# Estimates from a network trained on simulations for possibly hypothetical materials (not calculations)

Crystal  Theory  Interface dipole [eV]
Ta₂AlC(0001) (P6₃/mmc)/Y₃TaO₇(110) (C222₁) stack  ML-r2SCAN+rVV10  2.15
Ba₄Sb₂O(001) (I4/mmm)/K₃P(101̄0) (P6₃/mmc) stack  ML-r2SCAN+rVV10  1.17
Bi₂O₃(010) (P2₁/c)/Ga₂O₃(0001) (R3̄c) stack  ML-r2SCAN+rVV10  -1.11
Ru₅Si₃(010) (Pbam)/SrO(100) (Fm3̄m) stack  ML-r2SCAN+rVV10  2.92
In(101) (I4/mmm)/Ba₂Bi₂O₅(101̄) (P2₁/c) stack  ML-r2SCAN+rVV10  1.71
MgMoN₂(101̄2) (P6₃/mmc)/Ca₂SnO₄(111) (Pbam) stack  ML-r2SCAN+rVV10  1.47
BiVO₄(010) (Pbcn)/MgAl₂O₄(110) (Fd3̄m) stack  ML-r2SCAN+rVV10  0.32
GaAs(110) (F4̄3m)/GaSe(0001) (P6₃/mmc) stack  ML-r2SCAN+rVV10  0.05
La₂O₃(011̄1) (P3̄m1)/ZnCN₂(110) (I4̄2d) stack  ML-r2SCAN+rVV10  -1.48
Cc Ga2Se3(010) on Fd-3m Ge(111)  ML-r2SCAN+rVV10  -0.24
P21/m ZrTe3(001) on P4mm BaTiO3(210)  ML-r2SCAN+rVV10  -0.05
R3c BaB2O4(11-20) on I-42d ZnCN2(110)  ML-r2SCAN+rVV10  -1.85
ErMg(100) (Pm3̄m)/La₂Zr₂O₇(110) (Fd3̄m) stack  ML-r2SCAN+rVV10  1.04
MgV₂O₆(001) (C2/m)/MgB₉N(101̄1) (R3̄m) stack  ML-r2SCAN+rVV10  -0.32
Al₅C₃N(0001) (P6₃/mmc)/Si₂N₂O(010) (Cmc2₁) stack  ML-r2SCAN+rVV10  -1.71
BaF₂(110) (Fm3̄m)/Ba₃V₂O₈(011̄2) (R3̄m) stack  ML-r2SCAN+rVV10  -0.69
LaCuOS(001) (P4/nmm)/SrO(100) (Fm3̄m) stack  ML-r2SCAN+rVV10  1.84
MoO₃(100) (Pnma)/LaAlO₃(101̄4) (R3̄c) stack  ML-r2SCAN+rVV10  0.44
HoN(100) (Fm3̄m)/InP(100) (F4̄3m) stack  ML-r2SCAN+rVV10  -1.41
BeSiN₂(010) (Pna2₁)/BiVO₄(111̄) (C2/c) stack  ML-r2SCAN+rVV10  1.40
Ca₄Sb₂O(001) (I4/mmm)/WO₃(001) (P4/nmm) stack  ML-r2SCAN+rVV10  -2.09
I4/mmm TiAl3(001) on P-3m1 La2O3(0001)  ML-r2SCAN+rVV10  1.97
Ni₃Se₂(101̄1) (R32)/MgIn₂S₄(100) (Fd3̄m) stack  ML-r2SCAN+rVV10  -0.66
BN(110) (F4̄3m)/BaZrO₃(100) (Pm3̄m) stack  ML-r2SCAN+rVV10  2.18